ML-r2SCAN predicts that Mg2WIn in P4/mmm has a ħω_p of 5.03 eV.
ML-r2SCAN gives Mg$_{3}$Au$_{4}$Ge in No. 166 a ħω_p of 6.28 eV.
ML-r2SCAN predicts that Ni$_{2}$NbFe in No. 194 has a ħω_p of 2.49 eV.
ML-r2SCAN predicts that Cu$_{3}$Mn(BrO$_{3}$)$_{6}$ in No. 2 has a ħω_p of 0.53 eV.
ML-r2SCAN gives TiNb$_{4}$Te$_{2}$S$_{6}$ in No. 194 a ħω_p of 1.05 eV.
ML-r2SCAN gives MgSi in No. 123 a ħω_p of 8.77 eV.
ML-r2SCAN gives PbBiTe$_{2}$ in No. 215 a ħω_p of 5.72 eV.
ML-r2SCAN gives Y$_{3}$Mg$_{7}$Cu$_{7}$Pt$_{2}$ in No. 25 a r2SCAN plasma frequency of 4.46 eV.
ML-r²SCAN+rVV10 gives Ba$_{4}$Ag$_{3}$Te in No. 6 a ħω_p of 1.79 eV.
ML-r2SCAN gives Sr$_{8}$Ir$_{2}$PdRh in No. 8 a ħω_p of 2.05 eV.
ML-r²SCAN, from the Fermi surface predicts that CsBaPb in No. 8 has an average Drude plasma frequency of 1.03 eV.
ML-r2SCAN gives Ca2In7Ga2Au10 in I4mm a ħω_p of 4.91 eV.